compound, symmetry, theory, remark, result
RbWO3, "Immm, no. 71", ML-r2SCAN+rVV10, -, predicted bandgap energy 0.0 eV
"Ta (110) on top of TiH2 (112), coincidence cell 3", -, ML-r2SCAN+rVV10, this method failed a lab check, work of separation (WoS) 3.3 J/m²
Y3MnN4, "Pm-3m, no. 221", ML-r²SCAN, -, predicted bandgap energy 0.0 eV
"OsSb2 (101) on top of BaHBr (001), coincidence cell 2", -, ML-r2SCAN+rVV10, this method failed a lab check, work of separation (WoS) 0.4 J/m²